Estimated by a model fitted to DFT

wurtzite gallium(III) nitride (space group P6₃mc), pair made of an yttrium-on-gallium substitution and sodium at an interstitial site by ML-estimated HSE → binding energy (positive if they attract) (Y_Ga(0) + Na_i(+1) → Y_Ga–Na_i(+1)) 0.12 eV
2H-tungsten(IV) selenide (space group P6₃/mmc), pair made of a boron-on-tungsten substitution and a carbon-on-selenium substitution by ML-predicted HSE → binding energy (positive if they attract) (Fermi level at the conduction band's bottom) -1.14 eV
monoclinic hafnium dioxide (space group P2₁/c), pair made of copper at an interstitial site and nitrogen at an interstitial site by estimated HSE → binding energy (positive if they attract) (Fermi level at mid-gap) 0.86 eV
wurtzite beryllia, Ptᵢ diffusion, q=0 by estimated r²SCAN → migration barrier 1.01 eV
zinc-blende GaAs (space group F-43m), Mg on Ga's site next to interstitial Mn by ML-predicted HSE → binding energy (positive if they attract) (Mg_Ga(-1) + Mn_i(+1) → Mg_Ga–Mn_i(0)) 0.57 eV
alpha-aluminium oxide (space group R3̄c), pair made of a chlorine-on-oxygen substitution and cobalt at an interstitial site by ML-predicted HSE → binding energy (positive if they attract) (Cl_O(+1) + Co_i(0) → Cl_O–Co_i(+1)) 0.38 eV
indium gallium zinc oxide (space group P2/m), pair made of an iodine-on-oxygen substitution and a magnesium-on-zinc substitution, an ordered alloy by surrogate HSE → binding energy (positive if they attract) (I_O(+2) + Mg_Zn(0) → I_O–Mg_Zn(+2)) 0.05 eV
diamond-cubic germanium, pair made of copper at an interstitial site and vanadium at an interstitial site by ML-predicted HSE (remark: shallow levels aren't counted) → transition level above valence band (+2/+1) 0.33 eV
α-quartz GeO2 (space group P3121), Cl on O's site next to Fe on Ge's site by ML-estimated HSE → binding energy (positive if they attract) (Cl_O(+1) + Fe_Ge(-1) → Cl_O–Fe_Ge(0)) 1.51 eV
tetragonal strontium titanium oxide, pair made of a boron-on-titanium substitution and a manganese-on-strontium substitution by ML-predicted HSE (remark: shallow levels aren't counted) → transition level above valence band (-2/-3) 3.36 eV
2H-aluminium nitride, pair made of a germanium-on-aluminum substitution and a niobium-on-aluminum substitution by ML-predicted HSE (remark: shallow levels aren't counted) → transition level above valence band (+1/0) 4.3 eV
monoclinic zirconium oxide (space group P2₁/c), pair made of a boron-on-zirconium substitution and a manganese-on-zirconium substitution by estimated HSE → binding energy (positive if they attract) (Fermi level at mid-gap) 0.21 eV